{"compound": "C15H10NiO6", "space_group": "P2/c", "method": "ML-r2SCAN + SOC", "SOC-induced valence-band spin splitting [meV]": 0.00}
{"compound": "NaY3Sc3Cu3Te11", "space_group": "P2/c", "method": "ML-r2SCAN + SOC", "SOC-induced valence-band spin splitting [meV]": 0.00}
{"compound": "GaTaO4 (gallium tantalate)", "space_group": "I41md", "method": "ML-r2SCAN + SOC", "SOC-induced valence-band spin splitting [meV]": 0.30}
{"compound": "Li2CaTe6PtBr10", "space_group": "P1", "method": "ML-r2SCAN + SOC", "SOC-induced valence-band spin splitting [meV]": 35.77}
{"compound": "CsLiGeF6", "space_group": "P312", "method": "ML-r2SCAN + SOC", "SOC-induced valence-band spin splitting [meV]": 3.58}
{"compound": "NpAlI2Br6", "space_group": "Cmcm", "method": "ML-r2SCAN + SOC", "SOC-induced valence-band spin splitting [meV]": 0.00}
{"compound": "K6AuH3F2", "space_group": "C2/m", "method": "ML-r2SCAN + SOC", "SOC-induced valence-band spin splitting [meV]": 0.00}
{"compound": "Cs2BrF3", "space_group": "C2/m", "method": "ML-r2SCAN + SOC", "SOC-induced valence-band spin splitting [meV]": 0.00}
{"compound": "Na2GaBiSe4", "space_group": "I-4", "method": "ML-r2SCAN + SOC", "SOC-induced valence-band spin splitting [meV]": 33.13}
{"compound": "PbBa2O4", "space_group": "C2/m", "method": "ML-r2SCAN + SOC", "SOC-induced valence-band spin splitting [meV]": 0.00}
{"compound": "C8H18Cl4N2Te4Pt", "space_group": "P21/c", "method": "ML-r2SCAN + SOC", "SOC-induced valence-band spin splitting [meV]": 0.00}
{"compound": "Mg2CdTe3", "space_group": "Cc", "method": "ML-r2SCAN + SOC", "SOC-induced valence-band spin splitting [meV]": 0.00}
{"compound": "RbSrIrH6", "space_group": "F-43m", "method": "ML-r2SCAN + SOC", "SOC-induced valence-band spin splitting [meV]": 14.08}
{"compound": "Ag3SbIBrCl6", "space_group": "P-1", "method": "ML-r2SCAN + SOC", "SOC-induced valence-band spin splitting [meV]": 0.00}
{"compound": "Na3Li3Mo2S5", "space_group": "P-1", "method": "ML-r2SCAN + SOC", "SOC-induced valence-band spin splitting [meV]": 0.00}
{"compound": "KBe2B2O4(BO3)", "space_group": "Pmn21", "method": "ML-r2SCAN + SOC", "SOC-induced valence-band spin splitting [meV]": 0.08}
{"compound": "Sr2AlN3", "space_group": "P-1", "method": "ML-r2SCAN + SOC", "SOC-induced valence-band spin splitting [meV]": 0.00}
{"compound": "C14H18Ru12O8Zn", "space_group": "P-1", "method": "ML-r2SCAN + SOC", "SOC-induced valence-band spin splitting [meV]": 0.00}
{"compound": "Cs3VO3", "space_group": "I-43m", "method": "ML-r2SCAN + SOC", "SOC-induced valence-band spin splitting [meV]": 0.00}
{"compound": "SnSeS4", "space_group": "C2/m", "method": "ML-r2SCAN + SOC", "SOC-induced valence-band spin splitting [meV]": 0.00}
{"compound": "BaCaMgTe3", "space_group": "Cmcm", "method": "ML-r2SCAN + SOC", "SOC-induced valence-band spin splitting [meV]": 0.00}
{"compound": "InHSe", "space_group": "P-6m2", "method": "ML-r2SCAN + SOC", "SOC-induced valence-band spin splitting [meV]": 0.06}
{"compound": "In2UN4", "space_group": "C2/c", "method": "ML-r2SCAN + SOC", "SOC-induced valence-band spin splitting [meV]": 0.00}
{"compound": "ZnSr2CaF8", "space_group": "I4/mmm", "method": "ML-r2SCAN + SOC", "SOC-induced valence-band spin splitting [meV]": 0.00}
{"compound": "Sr2LaAg5Se6", "space_group": "C2/m", "method": "ML-r2SCAN + SOC", "SOC-induced valence-band spin splitting [meV]": 0.00}
{"compound": "SrCa7Te6Se2", "space_group": "P-1", "method": "ML-r2SCAN + SOC", "SOC-induced valence-band spin splitting [meV]": 0.00}
{"compound": "SrAg2SnSe3S", "space_group": "P1", "method": "ML-r2SCAN + SOC", "SOC-induced valence-band spin splitting [meV]": 0.07}
{"compound": "Ba3La(BO3)3", "space_group": "R-3", "method": "ML-r2SCAN + SOC", "SOC-induced valence-band spin splitting [meV]": 0.00}
{"compound": "CsAuF4", "space_group": "C2/c", "method": "ML-r2SCAN + SOC", "SOC-induced valence-band spin splitting [meV]": 0.00}
{"compound": "NaLaSnSe4", "space_group": "I-4", "method": "ML-r2SCAN + SOC", "SOC-induced valence-band spin splitting [meV]": 2.76}
{"compound": "Rb3BiGe2O7", "space_group": "P63/mmc", "method": "ML-r2SCAN + SOC", "SOC-induced valence-band spin splitting [meV]": 0.00}
{"compound": "K2NaInI4", "space_group": "P2/m", "method": "ML-r2SCAN + SOC", "SOC-induced valence-band spin splitting [meV]": 0.00}